- MnBe2F6 in C2/c: ML-r²SCAN+U shifted to the HSE06 gap birefringence value (Δn) at λ = 589 nm 0.0063
- Zn3V2O8 (zinc orthovanadate) in P21/c: ML-r²SCAN estimated E_g^dir (with SOC) 3.23 eV
- ZnPtHgSc in I-4m2: ML-r²SCAN 66 component of the elastic stiffness tensor in Voigt notation 45.7 GPa
- CaTe(100) on Ge2As2Te5(0001): ML-r²SCAN+rVV10 interfacial dipole -0.08 eV